# Predictions of a model fitted to DFT for materials that may not exist (not simulated directly)

[ML-r2SCAN] RhAu2Ga4 (I4/mmm): estimated band gap = 0.00 eV
[ML-r²SCAN+rVV10] Fm-3m LiCl(100) on P21 Te2O5(10-1), fit 4 (remark: this method failed a lab check): work of separation = 0.43 J/m²
[ML-r²SCAN+rVV10 with HSE06 band edges] cubic ZnS(110) with a Cu3Au(100) overlayer (remark: this method failed a lab check): electron barrier = 1.42 eV
[an ML model of a dielectric-dependent hybrid + SOC] β-Al0.5In0.5GaO3/β-Al0.25In0.25Ga1.5O3 interface on β-In0.5Ga1.5O3(010) (remark: this method failed a lab check): electron barrier from the first layer into the second = 0.01 eV
[ML-r²SCAN+D3] As21S18Se56Si5 glass (remark: a learned potential made the glass): estimated gap without tail states = 1.80 eV
[ML-HSE06 on a learned potential's paths] Ba3Sb2Ir2PtS4 (Pbca), Ir migration by the interstitial mechanism, charge: 1, path: the easiest: migration barrier = 1.00 eV
[ML-r²SCAN+rVV10] Sb(0001) on ZrSiO4(101) (zircon structure) (remark: this method failed a lab check): work of separation = 0.44 J/m²
[ML-r²SCAN+U] BaCoTeO6 (C2), (001) face, from the bulk band edges: ionization potential = 3.79 eV